Formula & Method & Valence offset (film less substrate) [eV] \\
\hline
film of orthorhombic Sb2S3(100) on tetragonal InGaP2(112) [zincblende (110)] & ML-r²SCAN+rVV10 with HSE06 band edges & -0.8 \\
F-43m LiZnP(110) on F-43m VFeSb(110) & ML-r²SCAN+rVV10 with HSE06 band edges & -0.3 \\
film of monoclinic Nb2O5(100) on tetragonal Ba2HfS4(001) & ML-r²SCAN+rVV10 with HSE06 band edges & -2.1 \\
film of cubic KCl(110) on hexagonal AlN(10-10) & ML-r²SCAN+rVV10 with HSE06 band edges & -2.1 \\
film of rhombohedral B6P(10-11) on orthorhombic Al4CO4(010) & ML-r²SCAN+rVV10 with HSE06 band edges & 1.5 \\
film of trigonal CaI2(0001) on monoclinic TaON(100) & ML-r²SCAN+rVV10 with HSE06 band edges & 0.8 \\
film of cubic KBr(100) on tetragonal AgGaS2(110) & ML-r²SCAN+rVV10 with HSE06 band edges & -1.4 \\
film of cubic PbS(100) on orthorhombic Ag2SO4(001) & ML-r²SCAN+rVV10 with HSE06 band edges & 1.7 \\